## (100) YTa₄PSN₆ surface (P2₁3, No. 198)
ML-r2SCAN results
surface energy: 1.28 J m-2

## (111) MnCrS₄ surface (P2/m, No. 10)
ML-r2SCAN+rVV10 results
surface energy: 0.53 J m-2